Estimated by a model fitted to DFT

crystal  space group  case  theory  result
rutile GeO2  P42/mnm, no. 136  H-Mo pair (H_{i}–Mo_{Ge})  estimated hybrid DFT (HSE06)  E_b (energy released on pairing) for (Mo_{Ge}–H_{i})^3+ formed from Mo_{Ge}^2+ + H_{i}^+ -0.61 eV
ZB AsGa  -  C-Re pair (C_{i}–Re_{Ga})  estimated hybrid DFT (HSE06)  E_b (energy released on pairing) for (Re_{Ga}–C_{i})^+ formed from Re_{Ga}^+ + C_{i}^0 0.85 eV
HfO4Zr  Pc, no. 7  Sc-Mn pair (Sc_{Zr}–Mn_{Zr}), ordered arrangement of the alloy atoms  surrogate hybrid DFT (HSE06)  E_b (energy released on pairing) for n-type limit, E_F = E_c -0.42 eV
3C-SiC  F-43m  Br on Si's site next to Ga on Si's site  ML-hybrid DFT (HSE06)  E_b (energy released on pairing) for (Br_{Si}–Ga_{Si})^0 formed from Br_{Si}^+ + Ga_{Si}^- 0.6 eV
hexagonal BN  -  Mn-Al pair (Mn_{B}–Al_{B})  surrogate hybrid DFT (HSE06)  E_b (energy released on pairing) for (Al_{B}–Mn_{B})^0 formed from Al_{B}^0 + Mn_{B}^0 0.41 eV
cassiterite (O2Sn)  -  W-Mg pair (W_{Sn}–Mg_{Sn})  estimated hybrid DFT (HSE06)  E_b (energy released on pairing) for (Mg_{Sn}–W_{Sn})^2+ formed from Mg_{Sn}^0 + W_{Sn}^2+ 0.63 eV
θ-Al2O3  -  Cu-C pair (Cu_{i}–C_{i})  ML-estimated hybrid DFT (HSE06)  E_b (energy released on pairing) for (C_{i}–Cu_{i})^4+ formed from C_{i}^2+ + Cu_{i}^2+ -1.75 eV
monoclinic HfO2  P21/c  Na on Hf's site next to interstitial Li  ML-predicted hybrid DFT (HSE06)  E_b (energy released on pairing) for (Na_{Hf}–Li_{i})^+ formed from Na_{Hf}^0 + Li_{i}^+ 0.53 eV
diamond cubic Si  -  Fe-Cu pair (Fe_{i}–Cu_{i})  estimated hybrid DFT (HSE06)  E_b (energy released on pairing) for neutral pair from neutral constituents 0.42 eV
zinc-blende InP  -  Mn-P pair (Mn_{i}–P_{In})  surrogate hybrid DFT (HSE06)  E_b (energy released on pairing) for neutral pair from neutral constituents 1.11 eV
B4 OZn  -  Ta-Ag pair (Ta_{Zn}–Ag_{Zn})  estimated hybrid DFT (HSE06)  E_b (energy released on pairing) for (Ag_{Zn}–Ta_{Zn})^+ formed from Ag_{Zn}^- + Ta_{Zn}^2+ 1.11 eV
zinc-blende GeSi  -  In-C pair (In_{Si}–C_{Si}), ordered arrangement of the alloy atoms  ML-hybrid DFT (HSE06)  E_b (energy released on pairing) for n-type limit, E_F = E_c 0.22 eV
zircon-type HfO4Si  -  Cu-Re pair (Cu_{i}–Re_{Hf})  ML-estimated hybrid DFT (HSE06)  E_b (energy released on pairing) for (Re_{Hf}–Cu_{i})^3+ formed from Re_{Hf}^2+ + Cu_{i}^+ -0.27 eV
alpha-quartz SiO2  P3221  As on Si's site next to interstitial Li  ML-hybrid DFT (HSE06)  E_b (energy released on pairing) for (As_{Si}–Li_{i})^0 formed from As_{Si}^- + Li_{i}^+ 1.79 eV
diamond-cubic Ge  Fd-3m, no. 227  Mn-Co pair (Mn_{i}–Co_{i})  estimated hybrid DFT (HSE06)  E_b (energy released on pairing) for (Co_{i}–Mn_{i})^0 formed from Co_{i}^+ + Mn_{i}^0 + e⁻ 0.47 eV
wurtzite BeO  P63mc  Cl on O's site next to a vacancy of Be  estimated hybrid DFT (HSE06)  E_b (energy released on pairing) for (Cl_{O}–V_{Be})^0 formed from Cl_{O}^+ + V_{Be}^- 3.15 eV